Estimates from a network trained on simulations for real and hypothetical materials (not simulated directly).

When tetragonal Y2Ta3Cr2PbW (space group P42/mnm, #136) is calculated with ML-DFT-r2SCAN, the plasma frequency is 2.31 eV.
We ran ML-r2SCAN on a learned potential's paths on V_Au migration in orthorhombic La2Au (space group Pnma, #62) (path: the easiest) and found that its migration barrier is 1.41 eV.
We ran ML-r2SCAN with HSE06 band edges on Sb incorporated on the Sn sublattice (Sb_Sn) in orthorhombic Ag2SnGeS4 (space group Pmn21, #31) (defect formation energy minimized over growth conditions) (remark: further charges may be stable) and found that its formation energy with Fermi level in mid gap is 0.70 eV.
When crystalline Mo3Ti deposited on amorphous ZrO2, with 4.5 interfacial O atoms per nm² is calculated with ML-DFT-r2SCAN (remark: a learned potential made the glass), the unrelaxed work of separation is 3.19 J/m².
When the In(101)/MgGeP2(001) interface is calculated with ML-r2SCAN+rVV10 with HSE06 band edges (remark: this method failed a lab check), the electron barrier is 1.18 eV.
When the (103) facet of tetragonal HoAu2Ru2 (space group I4/mmm, #139) is calculated with ML-RPBE, the adsorption energy of H by RPBE is -0.42 eV.
We ran ML-DFT-r2SCAN on LaCo2Ga5 (space group P4/mmm) and found that its plasma frequency is 3.36 eV.
When As incorporated on the Se sublattice (As_Se) in monoclinic CsTeSe3 (space group P21/c, #14) is calculated with ML-DFT-HSE06 (remark: further charges may be stable), the transition level above valence band (0/-1) is 0.28 eV.
We ran ML-DFT-r2SCAN on a-ZnO-SiO2 (molar ratio 74:26) (remark: a learned potential made the glass) and found that its static dielectric constant is 9.8.
We ran ML-r2SCAN on a learned potential's paths on V_Ba migration in benitoite-type BaSi4O9 (ion charge: 2, path: the easiest) and found that its migration barrier is 2.04 eV.
When Ba4Al6WO16 (space group I-4m2) is calculated with ML-r2SCAN, quasi-harmonic to first order, the mean linear thermal expansion at 300 K by r2SCAN is 5.6 10⁻⁶/K.
We ran ML-DFT-r2SCAN on the (221) surface of YZr2TiGaAg (space group Fm-3m) and found that its work function is 3.49 eV.
We ran ML-HSEsol on Lu2Ge2Se5 (space group P-1) and found that its formation energy is -1.20 eV per atom.
When cubic CaLa4Al15Pd10 (space group F-43m, #216) is calculated with ML-DFT-r2SCAN, the plasma frequency is 2.53 eV.
When a-MgO-Al2O3-SiO2 (molar ratio 70.2:17:12.9) is calculated with ML-DFT-r2SCAN (remark: a learned potential made the glass), the predicted gap with tail states is 3.73 eV.
We ran ML-r2SCAN+rVV10 on R3m GeTe(11-20) on Fm-3m NiO(100) (remark: this method failed a lab check) and found that its work of separation is 0.66 J/m².
When the Y(0001)–1L-GaSe interface is calculated with ML-r2SCAN+rVV10 with HSE06 band edges (remark: this method failed a lab check), the electron barrier is 1.60 eV.
When monolayer SnSe on Os(0001) is calculated with ML-r2SCAN+rVV10, the unrelaxed work of separation is 2.51 J/m².
When Nb3Sn(100) with a Na(100) overlayer is calculated with ML-r2SCAN+rVV10 (remark: this method failed a lab check), the work of separation is 1.17 J/m².
When the (021) facet of orthorhombic Ti3GaC (space group Cmcm, #63) is calculated with ML-DFT-r2SCAN, the surface energy is 2.30 J/m².
We ran ML-DFT-r2SCAN on Ca3PtPd2Sn3 (space group Cm) and found that its predicted band gap is 0.00 eV.
We ran ML-DFT-r2SCAN on cubic Cr6MnIr (space group Pm-3, #200) and found that its shear modulus is 101 GPa.
We ran ML-DFT-r2SCAN on monoclinic Sc9Ge5Pt6C5 (space group C2/c, #15) and found that its predicted band gap is 0.00 eV.
We ran ML-HSE06 with spin–orbit coupling on InAs0.4375P0.5625/In0.125Al0.875As0.8125P0.1875 on InP(001) (remark: this method failed a lab check) and found that its electron barrier from the first layer into the second is 0.54 eV.
We ran an ML model of a dielectric-dependent hybrid with spin–orbit coupling on the β-(AlxGa1−x)2O3 (x = 0.625)–β-(AlxGa1−x)2O3 (x = 0.75) heterointerface on β-Ga2O3(−201) (remark: this method failed a lab check) and found that its hole barrier from the first layer into the second is 0.08 eV.
We ran ML-DFT-HSE06 on hexagonal RuPdP (space group P-62m, #189) and found that its predicted band gap is 0.00 eV.
We ran ML-DFT-r2SCAN on rhombohedral NaPbI3 (space group R3c, #161) and found that its bulk modulus is 13.4 GPa.
When B migration by the vacancy mechanism in Mg2Ni5GeB2 (space group P4/mbm) (path: the easiest) is calculated with ML-r2SCAN on a learned potential's paths, the migration barrier is 1.75 eV.
We ran ML-DFT-r2SCAN on orthorhombic GaAuSb2 (space group Pmmn, #59) and found that its plasma frequency is 5.94 eV.
When Ca4InGa3 (space group Pmm2) is calculated with ML-DFT-r2SCAN, the shear modulus is 24.8 GPa.
When Ca9La3TaB6O25 (space group C2/c) is calculated with ML-DFT-HSE06, the electronic permittivity is 3.24.
When the VNi3/diamond(110) metal-semiconductor junction is calculated with ML-r2SCAN with HSE06 band edges (remark: this method failed a lab check), the electron barrier is 4.34 eV.